Estimated by a model fitted to DFT

With surrogate DFT-HSE06, we obtain for O at the N position next to Mn at an interstitial site (O$_\text{N}$–Mn$_\text{i}$) in cubic boron nitride (remark: shallow levels aren't counted) a trap level E$_{t}$ − E$_{v}$ (0/+) of 3.91 eV.

Calculations on Ti at the La position next to Ni at an interstitial site (Ti$_\text{La}$–Ni$_\text{i}$) in hexagonal lanthanum oxide with ML-predicted DFT-HSE06 (remark: shallow levels aren't counted) yield a trap level E$_{t}$ − E$_{v}$ (3-/2-) of 5.15 eV.